Note: every value here is a machine-learned estimate of the named method's result; none was calculated or measured. Some random noise has been added.

Applied to Pd(001) on Al2O3(11-20) (corundum structure) with chlorine at a dose of 5.6e14 cm^-2 between them (remark: this method failed a lab check: a work of adhesion's change between two substrates), estimated r2SCAN+rVV10 gives the relaxed work of separation (cost per unit area of detaching the film, with the impurity on the more favourable face) as 0.3 J/m².
Our estimated hybrid DFT (HSE06) estimate of the binding energy (positive if they attract) (between neutral defects) for a nearest-neighbor Ag_i–Ga_Ce pair in ceria (cerium(IV) oxide) is 1.8 eV.
Estimated hybrid DFT (HSE06) | substitutional Ni next to O in an interstitial position (Ni_Si–O_i) in diamond cubic Si (Fd-3m) | E_b for neutral pair from neutral constituents (positive means attraction) | 0.24 eV
Estimated DFT (r2SCAN) predicts the interface segregation energy (lowest-energy interface site minus semiconductor bulk site) for TiSi2 on Ge(110) with an extra hydrogen atom between lattice sites at the interface (remark: an idealized interface) to be -1.2 eV.
